Surrogate-model predictions

Q: What does estimated r²SCAN+rVV10 give for cubic PdGa(110)/cubic FeCo(110)?
A: The work of separation (WoS) is 3.6 J/m2.

Task: estimate the estimated r²SCAN+rVV10 result for cubic SrTiO3(110)/tetragonal MgF2(110).
Answer: work of separation (WoS) 0.9 J/m2

Q: What does estimated r²SCAN+rVV10 give for hexagonal MoP(10-11)/monoclinic ZrSe3(001) (remark: this method failed a lab check: work of separation)?
A: The work of separation (WoS) is 1.4 J/m2.

Q: What does estimated r²SCAN+rVV10 give for the Rh(001)/Ta-ended Ta2AlC(0001) (211 MAX type) interface (remark: this method has passed no lab check, and failed one on pairs that react)?
A: The interfacial cleavage energy is 6.7 J/m2.

Q: What does estimated r²SCAN+rVV10 give for cubic PdCu3(110)/TiO2(110) [P42/mnm] (remark: this method failed a lab check: work of separation)?
A: The work of separation (WoS) is 1.1 J/m2.

Q: What does estimated r²SCAN+rVV10 give for P63mc MoN(10-10) on Cmc21 BaMgF4(010) (remark: this method failed a lab check: work of separation)?
A: The work of separation (WoS) is 0.7 J/m2.

Q: What does estimated r²SCAN+rVV10 give for cubic BaMoO3(110)/tetragonal Sn(100)?
A: The work of separation (WoS) is 0.8 J/m2.

Q: What does estimated r²SCAN+rVV10 give for cubic PrPt2(110)/tetragonal CuGaSe2(110) (remark: this method failed a lab check: work of separation)?
A: The work of separation (WoS) is 1.8 J/m2.